Estimates, from a fitted model

# ML-estimated fundamental band gap [electron-volts]; ML-estimated highest optical phonon frequency [cm⁻¹]; ML-estimated hardness [GPa]
Co2S3O8 = 4.0 1121 3.43
VAgS3 (vanadium silver sulfide) = 0.61 420 2.15
ordered AlSb0.2As0.8 (F-43m) = 1.8 381 5.4
Cs3P2Cl9 = 3.3 411 0.83
Tl4As2S11 = 2.0 453 0.86
Zn5OTe4 = 1.5 392 1.97
Sb2Te2.98S0.02 = 0.26 170 0.70
Na0.6InAg0.4GeSe4 = 2.0 310 2.11
ZnLu1.95Ga0.05Se4 (zinc lutetium gallium selenide) = 1.9 236 2.92
LuScO3 = 5.9 668 10.0
PrSiAgS4 = 3.0 528 3.01
P63/mmc RbYbSe1.98S0.02 = 2.0 186 1.55
Co0.06Eu0.94ClO = 2.7 464 3.96
InSb0.97N0.03 = 0.13 260 2.57
CsSmSe2 (cesium samarium selenide) = 2.9 171 1.59
MgGe0.92Si0.08N2 = 4.2 849 13.6
P4/nmm CuBiSCl = 1.1 309 1.12
I-42m K2CdSiSe4 = 2.9 408 1.22
Li2MgSe2 (lithium magnesium selenide) = 3.9 343 1.64
ordered InSb0.5P0.5 = 0.58 313 3.61
KHoO2 (potassium holmium oxide) = 6.0 473 4.02
Zn0.02Cd0.98Te (zinc cadmium telluride) = 1.5 156 0.63
In1.8Ga0.2HgSe4 (indium gallium mercury selenide) = 1.4 237 1.56
GePdSe4 = 1.2 295 1.58